# Approximate values from a learned model for possibly hypothetical materials

- non-crystalline niobium yttrium oxide (Nb<sub>0.66</sub>Y<sub>0.34</sub>O<sub>2.16</sub>): ML-r²SCAN+rVV10 (remark: a learned potential made the glass) formation energy -3.20 eV per atom
- Ga4AlSb5 in R3m, Mn on Ga's site: ML-r²SCAN+rVV10 with HSE06 band edges (remark: further charges may be stable) (0/−1) thermodynamic transition level above the valence band edge 0.08 eV
- Pd<sub>3</sub>Cd in P6<sub>3</sub>/mmc, no. 194: ML-r2SCAN meta-GGA rigidity modulus 35.9 GPa
- Pbcn FeAl3Si2(001) on I-42m V3S(110): ML-r²SCAN+rVV10 (remark: this method failed a lab check) work of separation per unit area 3.22 J/m^2
- amorphous La2O3 on InGaSb2: ML-r²SCAN with hybrid band edges (remark: a learned potential made the glass; this method failed a lab check) conduction band lineup (insulator measured from the semiconductor) 2.88 eV
- TaNi<sub>12</sub>Sn<sub>3</sub> in P4/mmm, no. 123: ML-r2SCAN meta-GGA plasma energy 1.92 eV
- Cs2MgSnS4 in I-4: ML-DD-r²SCANH with spin-orbit coupling predicted band gap E<sub>g</sub> 4.68 eV
- La<sub>3</sub>Co in Pnma, no. 62, (010) surface plane: ML-r2SCAN meta-GGA r2SCAN-calculated adsorption energy E<sub>ads</sub> for NH<sub>3</sub> -0.79 eV
- amorphous Zn77La14Ti9 oxide: ML-r²SCAN+rVV10 (remark: a learned potential made the glass) E 87 GPa
- junction between cadmium sulfide and AlAs<sub>0.25</sub>Sb<sub>0.75</sub> (substrate: GaSb(001)): ML-HSE06+SOC (remark: this method failed a lab check) valence band lineup (first layer measured from the second layer) -1.44 eV
- Mg<sub>2</sub>Al<sub>2</sub>TeO<sub>9</sub> in Pmm2, no. 25: ML-r2SCAN meta-GGA m<sub>h</sub>* 3.00 mₑ
- KAg9Zn2 in I41/amd: ML-PBEsol+SOC bulk resistivity at room temperature 10.5 μΩ·cm
- Ba<sub>2</sub>MnFe<sub>6</sub>O<sub>12</sub> in R-3, no. 148: ML-r²SCAN+U m<sub>h</sub>* 4.6 mₑ
- CsWO<sub>2</sub>Cl<sub>3</sub> in Imma, no. 74: ML-HSE06 hybrid DFT electronic contribution to the dielectric constant 3.02
- Pd<sub>2</sub>Au<sub>2</sub>In in C2/m, no. 12, (131) surface plane: ML-r2SCAN meta-GGA surface energy per unit area 1.04 J/m^2
- Ni<sub>8</sub>AlSi<sub>2</sub> in Immm, no. 71, (010) surface plane: ML-RPBE nitrogen adsorption energy calculated with the RPBE functional -0.12 eV
- GaAs0.5Sb0.5/In0.4375Al0.5625As0.5P0.5 on InP(001): ML-HSE06+SOC (remark: this method failed a lab check) conduction band lineup (second layer measured from the first layer) 0.24 eV
- cubic nickel oxide (100)/orthorhombic tungsten trioxide (100) heterojunction: ML-r²SCAN+rVV10 with HSE06 band edges valence band lineup (film measured from the substrate) 1.99 eV
- manganese monosilicide/H-terminated diamond(111) metal-semiconductor junction: ML-r²SCAN with HSE06 band edges (remark: this method failed a lab check) n-SBH 4.86 eV
- KHgF<sub>4</sub> in P2<sub>1</sub>/c, no. 14: ML-HSE06 hybrid DFT formation energy per atom -1.72 eV per atom
- amorphous SiO2/HfO2 with an oxide layer of 50% Ag and 50% P: ML-r2SCAN meta-GGA (remark: a learned potential made the glass; this method failed a lab check; the HfO2 is largely crystalline) threshold-voltage change (ΔV<sub>TH</sub>) -0.855 V
- Tl<sub>2</sub>Sb<sub>2</sub>O(PO<sub>4</sub>)<sub>2</sub> in P2<sub>1</sub>2<sub>1</sub>2, no. 18: ML-r2SCAN meta-GGA incompressibility 22.1 GPa
- Gd<sub>3</sub>Si<sub>5</sub>/diamond(100) metal-semiconductor junction: ML-r2SCAN meta-GGA interface energy E<sub>int</sub> 3.83 J/m^2
- Na<sub>2</sub>PbSrBr<sub>6</sub> in R3, no. 146: ML-HSE06 hybrid DFT predicted band gap E<sub>g</sub> 4.75 eV
- ordered K<sub>0.5</sub>Li<sub>0.5</sub>SrI<sub>3</sub> in R3, no. 146: ML-r²SCAN+rVV10 formation energy per atom -1.75 eV per atom
- Sr<sub>3</sub>Li<sub>2</sub>VSbO<sub>12</sub> in P2<sub>1</sub>2<sub>1</sub>2<sub>1</sub>, no. 19, Sb–Li antisite pair, charge: 0: ML-r2SCAN meta-GGA total energy change on exchanging the positions of two nearby atoms 2.34 eV
- poitevinite (CuSO<sub>4</sub>·H<sub>2</sub>O): ML-r²SCAN and HSE06 electronic contribution to the dielectric constant 2.74
- a-Be<sub>0.9</sub>Lu<sub>0.1</sub>O<sub>0.64</sub>P<sub>0.27</sub>/gallium nitride interface: ML-r²SCAN with hybrid band edges (remark: a learned potential made the glass; this method failed a lab check) conduction band lineup (insulator measured from the semiconductor) 2.03 eV
- BaYNiO4 in C2/m: ML-r²SCAN+U m<sub>h</sub>* 1.93 mₑ
- ordered K<sub>0.75</sub>Rb<sub>0.25</sub>ZnSb<sub>0.5</sub>As<sub>0.5</sub> in Cmc2<sub>1</sub>, no. 36: ML-r²SCAN+rVV10 predicted band gap E<sub>g</sub> 0.51 eV
- Tl<sub>6</sub>Ti<sub>2</sub>O<sub>6</sub>Se in C2/m, no. 12: ML-r²SCAN+rVV10 CBM effective mass 0.57 mₑ
- amorphous Ge10Te62Se28: ML-r²SCAN with HSE06's shift (remark: a learned potential made the glass; this method failed a lab check) predicted Tauc bandgap E<sub>g</sub> 0.71 eV